According to ML-r²SCAN, GaGe5Mn6Sc in P-6m2 has an E_f of -0.26 eV/atom.

According to ML-r²SCAN, AuErPt in Pnma has an elastic shear modulus of 31.5 GPa.

At the ML-r²SCAN level, the (11-23) CuGa surface in P6_3/mmc shows a workfunction of 4.42 eV.

At the ML-r²SCAN level, the (021) AlSi5Ta3 surface in Cmcm shows a surface energy per unit area of 1.99 J/m².

According to ML-r2SCAN+rVV10, 1L-Sb2Te3 on a Ti2CCl2 electrode has an energy per unit area to separate the interface into unrelaxed slabs of 0.22 J/m².

At the ML-HSE06 with spin–orbit coupling level, the junction between InxGa1−xP (x = 0.125) and GaP, pseudomorphic on GaP(001) (remark: this method failed a lab check) shows a conduction-band offset (GaP minus In0.125Ga0.875P) of 0.03 eV.

According to ML-r2SCAN+rVV10, 1L-SnSe2 on a Cd(0001) electrode has an energy per unit area to separate the interface into unrelaxed slabs of 0.67 J/m².

At the ML-PBEsol level, the (0001) surface of LiCo5Cu3 in P-3m1 shows a workfunction of 3.50 eV.

According to ML-r²SCAN, CrPd4Pt in P6_3mc has a predicted band-gap energy of 0.00 eV.

According to ML-r2SCAN+rVV10, the (100) surface of SnTa2O6 in C2/c has an ionization potential of 5.53 eV.

At the ML model of a dielectric-dependent hybrid with spin–orbit coupling level, the junction between β-Ga2O3 and β-AlGaO3, pseudomorphic on β-Al1.25Ga0.75O3(−201) (remark: this method failed a lab check) shows a valence-band offset (β-Ga2O3 minus β-AlGaO3) of 0.22 eV.

According to ML-r²SCAN, the (012) Fe6Li2O17Sc3Tl3 surface in P-1 has a surface energy per unit area of 0.71 J/m².

According to ML-r²SCAN, Rb3Er2SbS6 in C2/m has an average LTC at 300 K excluding isotope scattering, from r2SCAN Boltzmann transport calculations of 1.57 W/(m·K).

According to ML-r²SCAN, Ce as a dilute alloying solute in aluminum in Fm-3m has a dissolution energy from the elemental solute of 0.01 eV.

At the ML-r²SCAN level, CuLa3Ni in C2/m shows a plasma frequency ωp of 2.37 eV.

At the ML-r2SCAN+rVV10 level, glassy GeAsSe (atomic ratio Ge:As:Se = 24:22:54) (remark: a learned potential made the glass) shows a material density of 4.36 g/cc.

According to ML-r2SCAN on a learned potential's paths, nitrogen diffusing interstitially in AlN3Zr4 in P6_3/mmc (path: the easiest) has a migration energy of 1.69 eV.

According to ML-r²SCAN, the K_Mo–Mo_K double antisite in Eu3KMo6O24Tl2 in P-1 (charge: 0) has an antisite pair formation energy (nearby sites) of 4.53 eV.

At the ML-r2SCAN+rVV10 level, the (20-3) As8CrGa15P8 surface in C2 shows a surface energy per unit area of 0.97 J/m².

At the ML-r²SCAN level, a neutral uranium monovacancy (V_U) in KO11Ta3U in R-3c (U-rich regime) shows an energy of formation of 15.87 eV.

At the ML-r2SCAN+U level, Sn7P6W6O38 in P42/mnm shows a bulk modulus B of 74 GPa.

According to ML-HSE06, P4O10 in R3 has a predicted band-gap energy of 7.52 eV.

At the ML-r²SCAN level, BF3O3Y2 in P2_1/c shows a valence-band hole effective mass of 4.4 m0.

According to ML-r2SCAN+rVV10 with HSE06 band edges, Lu(0001) on top of Bi2TeO5(100) (remark: this method failed a lab check) has an n-type Schottky barrier height of 0.95 eV.